These calculated values have been blurred a little, so none is exact

When a H interstitial paired with substitutional N on the O site (Hᵢ–N_O) in alpha-Al₂O₃ (R3̄c) is calculated with approximate HSE06, the transition level above valence band (+1/0) is 1.21 eV.
We ran approximate HSE06 on substitutional Ta on the Hf site paired with substitutional C on the O site (TaHf–CO) in monoclinic HfO₂ (P2₁/c) (remark: the host may rearrange around C_O–Ta_Hf(+5); C_O–Ta_Hf(+5) may not be converged) and found that its transition level above valence band (+5/+4) is 2.05 eV.